Machine-learning estimates, not calculations

Crystal, Method, Remark, Work of separation [J/m²]
Cmc21 MoP2(111) on Fm-3m Pd(100), ML-r2SCAN+rVV10, -, 3.52
Fd-3m ZrW2 (100)/Pm-3m TaIr3 (100), ML-r2SCAN+rVV10, -, 6.27
C2/m Pt3Si (10-1)/R3c BiFeO3 (11-20), ML-r2SCAN+rVV10, this method failed a lab check: work of separation, 2.12
P4/mmm TiAlN2 (110) [rock salt (100)]/I4/mmm Pt2Si (100), ML-r2SCAN+rVV10, -, 2.04
Pm-3m NiAl (111)/Cmcm YGe3 (001), ML-r2SCAN+rVV10, -, 3.09
Im-3m Cr (100)/Fm-3m HfB12 (110), ML-r2SCAN+rVV10, -, 5.57
I4/mmm La2BiO2 (101)/Fm-3m ScSb (100), ML-r2SCAN+rVV10, -, 0.87
Pm-3m NiAl (110)/Pmna PdP2O6 (210), ML-r2SCAN+rVV10, this method failed a lab check: work of separation, 1.55
P-3m1 PtTe2 (0001)/Cmcm CaTi2O4 (010), ML-r2SCAN+rVV10, -, 1.16
Fd-3m Ge(100) on R-3m MgAl2Se4(0001), ML-r2SCAN+rVV10, -, 0.26
P4/mbm Ta3B2 (110)/P-6m2 MoC (11-20), ML-r2SCAN+rVV10, -, 4.89
I4/mcm Mo2B (001)/P4/nmm LaSF (101), ML-r2SCAN+rVV10, this method failed a lab check: work of separation, 2.04
Fm-3m LaSb (100)/P4/nmm BaHBr (001), ML-r2SCAN+rVV10, this method failed a lab check: work of separation, 0.7
Cmcm ZrSi2 (021)/I4/mcm W2B (101), ML-r2SCAN+rVV10, -, 4.04
Fm-3m ErSb (100)/Pmn21 WTe2 (001), ML-r2SCAN+rVV10, -, 0.4
I4/mmm TiH2 (101)/Fd-3m LaRu2 (100), ML-r2SCAN+rVV10, -, 2.77
P63/mmc Os (10-10)/Amm2 BaTiO3 (100), ML-r2SCAN+rVV10, this method failed a lab check: work of separation, 2.67
P63/mmc Ta2AlC (0001)/I-42d CuGaS2 (101), ML-r2SCAN+rVV10, this method failed a lab check: work of separation, 2.88
Re (0001) on a fluorite-structured SrF2 (111) substrate, ML-r2SCAN+rVV10, this method failed a lab check: a work of adhesion's change between two substrates, 0.47
P-3m1 Ba5Nb4O15 (0001)/P-3m1 SnSe2 (0001), ML-r2SCAN+rVV10, -, 0.35
Fm-3m YH2 (110)/Pnma NaMgF3 (010), ML-r2SCAN+rVV10, this method failed a lab check: work of separation, 1.01
Im-3m W(110) on Immm LiC(101), ML-r2SCAN+rVV10, this method failed a lab check: work of separation, 2.3
CuPd(110) on TiO2(101) (rutile structure), ML-r2SCAN+rVV10, this method failed a lab check: a work of adhesion's change between two substrates, 1.13
P-6m2 WC (10-10)/Im-3m Na (110), ML-r2SCAN+rVV10, -, 1.71